Learned estimates of DFT results for known or invented materials (not calculations):

barium orthovanadate (01-15) [R-3m] covered by ScNiSb (100) [F-43m] | ML-r²SCAN+rVV10 (remark: this method failed a lab check) | work of separation W_sep: 1.18 J m⁻²
Si0.9375Sn0.0625/Sn on Si0.25Ge0.75(001) | ML-HSE06 + SOC (remark: this method failed a lab check) | barrier height for electrons going from Si0.9375Sn0.0625 to Sn: 0.47 eV